| Crystal | Symmetry | Case | Method | Remark | Result |
|---|---|---|---|---|---|
| tetragonal Sc₃ZnC₃ (scandium zinc carbide) | P4/mmm | (110) face | ML-r²SCAN+D4 | - | work function 3.8 eV |
| Ca3La2Ge3O12 | Ia-3d | - | ML-r²SCAN | - | electronic permittivity by r2SCAN 3.5 |
| LuFeRu | F-43m | (110) surface | ML-r²SCAN+rVV10 | - | work function 3.7 eV |
| amorphous Ge₁₁Sb₅₀Te₂₁Se₁₈ (at.%) | - | - | ML-r²SCAN with HSE06's shift | a learned potential made the glass; this method failed a lab check | estimated Tauc gap 0.4 eV |
| TiCu/4H-SiC (0001) Schottky junction | - | - | ML-r²SCAN with HSE06 band edges | this method failed a lab check | electron barrier 1.2 eV |
| amorphous Si96Hf3Ti1 oxide | - | - | ML-r²SCAN+rVV10 | a learned potential made the glass | formation energy -3.0 eV/atom |
| amorphous Sb₃₁Te₅₄Se₁₅ (at.%) | - | - | ML-r²SCAN+rVV10 | a learned potential made the glass | density 5.7 g/cm³ |
| monoclinic Y₃SbTeS | P2₁/m | - | ML-r²SCAN+rVV10 | - | estimated band gap 0.0 eV |
| PtBi₂/3C-SiC (001) Schottky junction | - | - | ML-r²SCAN | - | interface energy 1.4 J/m² |
| orthorhombic Sr₃BePF₅ | Pna2₁ | - | ML-r²SCAN | - | static permittivity 10 |
| n = 3 Ruddlesden-Popper Ba₄Pb₃O₁₀ | - | - | ML-HSE06 | - | electronic permittivity 4.9 |
| cubic InP (110) covered by orthorhombic TiGe₂ (010) | - | - | ML-r²SCAN+rVV10 with HSE06 band edges | this method failed a lab check | electron barrier 0.3 eV |
| a-SiO₂/a-HfO₂ (oxide layer: 75% Nb + 25% P) | - | - | ML-r²SCAN | a learned potential made the glass; this method failed a lab check; the HfO2 is largely crystalline | threshold shift -0.33 V |
| orthorhombic intermetallic Lu₂Al₇TcRh | Cmm2 | - | ML-r²SCAN | - | estimated band gap 0.0 eV |
| trigonal CaMnBeAs₂ (calcium manganese beryllium arsenide) | P3m1 | - | ML-r²SCAN | - | shear modulus 43 GPa |
| tetragonal Zr₂FePdSb₂ (zirconium iron palladium antimonide) | I4̄2d | - | ML-r²SCAN | - | estimated band gap 1.0 eV |
| monoclinic RbSF₅ | P2₁/m | - | ML-r²SCAN | - | mean electron mass 3 electron masses |
| cubic Zr₆Ru₈Ir₈Si₇ (zirconium ruthenium iridium silicide) | Fm3̄m | - | ML-r²SCAN | - | estimated band gap 0.0 eV |
| monoclinic FeGa₂Ge (iron gallium germanide) | P2₁/c | - | ML-r²SCAN | - | plasma frequency 2.0 eV |
| γ-Bi₂MoO₆ (100) grown on tetragonal HgCdTe₂ (100) [zincblende (110)] | - | - | ML-r²SCAN+rVV10 with HSE06 band edges | - | valence offset (film less substrate) -2.6 eV |
| film of Rh (111) on HfGeO₄ (001) (scheelite structure) | - | - | ML-r²SCAN+rVV10 | this method failed a lab check | work of separation 1.3 J/m² |
| IrSi on ZnS(110) | - | - | ML-r²SCAN | - | interface energy 1.7 J/m² |
| tetragonal Ba₂CaWO₆ (110) grown on trigonal CaSb₂O₆ (101̄2) | - | - | ML-r²SCAN+rVV10 with HSE06 band edges | - | valence offset (film less substrate) 0.9 eV |
| amorphous Ge13In19S68 | - | - | ML-r²SCAN with HSE06's shift | a learned potential made the glass; this method failed a lab check | estimated Tauc gap 2.2 eV |